Neural-network predictions (not calculations)

With ML-r2SCAN on a learned potential's paths, we obtain for vacancy-mediated selenium self-diffusion in La2BiSe2 in I4/mmm (path: the easiest) a migration energy ΔEm of 1.3 eV.
Calculations on Cu_{i} diffusion in Ba2CuZn2P3 in P6_3/mmc (ion charge: 3, path: the easiest) with ML-r2SCAN on a learned potential's paths yield a migration energy ΔEm of 0.5 eV.
Calculations on Fe migration by the vacancy mechanism in Sc2Fe3Ge4 in Fmmm (path: the easiest) with ML-r2SCAN on a learned potential's paths yield a migration energy ΔEm of 1.3 eV.
With ML-r2SCAN on a learned potential's paths, we obtain for vacancy-mediated arsenic self-diffusion in MnAs3 in Pm-3m (path: the easiest) a migration energy ΔEm of 0.5 eV.
Calculations on vacancy-mediated beryllium self-diffusion in Be12GeB6 in P1 (path: the easiest) with ML-r2SCAN on a learned potential's paths yield a migration energy ΔEm of 0.9 eV.
Calculations on W_{i} diffusion in MgW2C3 in C2/m (path: the easiest) with ML-r2SCAN on a learned potential's paths yield a migration energy ΔEm of 1.0 eV.
With ML-HSE06 on a learned potential's paths, we obtain for vacancy-mediated iron self-diffusion in FeGe4P4 in P1 (ion charge: 3, path: the easiest) a migration energy ΔEm of 2.6 eV.
With ML-r2SCAN+U on a learned potential's paths, we obtain for O_{i} diffusion in Cu4MgO3 in C2/c (path: the easiest) a migration energy ΔEm of 0.8 eV.
Calculations on vacancy-mediated oxygen self-diffusion in BaCa3Ti4O12 in P4/mmm (ion charge: -2, path: the easiest) with ML-r2SCAN on a learned potential's paths yield a migration energy ΔEm of 0.6 eV.
Calculations on K migration by the vacancy mechanism in KTm2Cu3Se5 in Cmcm (charge: 2, path: the easiest) with ML-r2SCAN+rVV10 on a learned potential's paths yield a migration energy ΔEm of 0.9 eV.
With ML-r2SCAN on a learned potential's paths, we obtain for S_{i} diffusion in AuCrSnS3 in Cmcm (path: the easiest) a migration energy ΔEm of 0.5 eV.
With ML-r2SCAN+rVV10 on a learned potential's paths, we obtain for vacancy-mediated sulfur self-diffusion in Pt3SeS2 in C2/c (ion charge: -2, path: the easiest) a migration energy ΔEm of 2.1 eV.
Calculations on vacancy-mediated beryllium self-diffusion in CdBe2Te3 in Fdd2 (ion charge: 2, path: the easiest) with ML-r2SCAN+rVV10 on a learned potential's paths yield a migration energy ΔEm of 1.3 eV.
Calculations on vacancy-mediated barium self-diffusion in BaAu2SnSe4 in C222_1 (ion charge: 3, path: the easiest) with ML-HSE06 on a learned potential's paths yield a migration energy ΔEm of 1.4 eV.
Calculations on Cd_{i} diffusion in cadmium tin phosphide (CdSnP2) in I-42d (ion charge: 2, path: the easiest) with ML-r2SCAN+rVV10 on a learned potential's paths yield a migration energy ΔEm of 0.4 eV.
Calculations on vacancy-mediated calcium self-diffusion in monocalcium aluminate (CaAl2O4) in Pnma (ion charge: 2, path: the easiest) with ML-r2SCAN on a learned potential's paths yield a migration energy ΔEm of 1.1 eV.
With ML-r2SCAN on a learned potential's paths, we obtain for O migration by the vacancy mechanism in CSb2O6 in C2/c (charge: -2, path: the easiest) a migration energy ΔEm of 0.6 eV.
Calculations on Sc migration by the interstitial mechanism in ScAlO3 in P21 (charge: 2, path: the easiest) with ML-HSE06 on a learned potential's paths yield a migration energy ΔEm of 1.8 eV.
Calculations on vacancy-mediated bismuth self-diffusion in Ra2PrBi5 in Immm (path: the easiest) with ML-r2SCAN+rVV10 on a learned potential's paths yield a migration energy ΔEm of 0.4 eV.
With ML-r2SCAN on a learned potential's paths, we obtain for O migration by the vacancy mechanism in NaPaGeO5 in C2/c (charge: -2, path: the easiest) a migration energy ΔEm of 0.7 eV.
Calculations on vacancy-mediated oxygen self-diffusion in yttrium molybdate (Y2Mo3O12) in Pbcn (ion charge: -2, path: the easiest) with ML-r2SCAN on a learned potential's paths yield a migration energy ΔEm of 0.8 eV.
With ML-r2SCAN on a learned potential's paths, we obtain for vacancy-mediated nitrogen self-diffusion in Ti7RbN8 in Fm-3m (path: the easiest) a migration energy ΔEm of 3.1 eV.
Calculations on vacancy-mediated oxygen self-diffusion in columbite-type magnesium niobate (ion charge: -2, path: the easiest) with ML-r2SCAN+U on a learned potential's paths yield a migration energy ΔEm of 1.0 eV.
With ML-r2SCAN+rVV10 on a learned potential's paths, we obtain for Se_{i} diffusion in MgCdSe2 in Pmc2_1 (path: the easiest) a migration energy ΔEm of 0.4 eV.
With ML-HSE06 on a learned potential's paths, we obtain for vacancy-mediated sodium self-diffusion in Na3Li3U2N6 in R32 (ion charge: 2, path: the easiest) a migration energy ΔEm of 0.6 eV.
Calculations on O migration by the vacancy mechanism in PuMn3Al6Ni3O20 in Pm (charge: -2, path: the easiest) with ML-HSE06 on a learned potential's paths yield a migration energy ΔEm of 1.0 eV.
Calculations on Ga migration by the vacancy mechanism in Tl7Ga2Se2 in Imm2 (path: the easiest) with ML-r2SCAN on a learned potential's paths yield a migration energy ΔEm of 0.7 eV.
With ML-r2SCAN on a learned potential's paths, we obtain for vacancy-mediated calcium self-diffusion in cubic pyrochlore calcium pyroniobate (ion charge: 2, path: the easiest) a migration energy ΔEm of 1.9 eV.
With ML-HSE06 on a learned potential's paths, we obtain for F_{i} diffusion in MnScF5 in C2/c (ion charge: 1, path: the easiest) a migration energy ΔEm of 0.3 eV.
Calculations on vacancy-mediated copper self-diffusion in copper antimony disulfide (CuSbS2) in I-42d (ion charge: 1, path: the easiest) with ML-r2SCAN on a learned potential's paths yield a migration energy ΔEm of 0.7 eV.
Calculations on Ba_{i} diffusion in BaAu2O2 in I4/mmm (ion charge: 2, path: the easiest) with ML-r2SCAN on a learned potential's paths yield a migration energy ΔEm of 0.7 eV.
With ML-r2SCAN+rVV10 on a learned potential's paths, we obtain for vacancy-mediated cadmium self-diffusion in C10H6CdN10O6 in C2/c (ion charge: 1, path: the easiest) a migration energy ΔEm of 1.6 eV.